crystal	space group	method	remark	highest optical phonon frequency at Γ [cm-1]
BaLaAl2V3O10	P42/mmc	ML-r2SCAN+U	without LO-TO splitting	788
PrCrO4	I4122	ML-r2SCAN+U	without LO-TO splitting	872
KCr5S8	C2/m	ML-r²SCAN	without LO-TO splitting	383
Ca2MgSb4W2O6	I41/amd	ML-r²SCAN	without LO-TO splitting	712
PtTe2O5	C2/c	ML-r2SCAN+rVV10	without LO-TO splitting	753
Cr5CdS9	Pnnm	ML-r2SCAN+U	without LO-TO splitting	405
SrCaMg8O10	I4/m	ML-r²SCAN	without LO-TO splitting	641
Sr2CePtO6	P21/c	ML-r2SCAN+U	without LO-TO splitting	703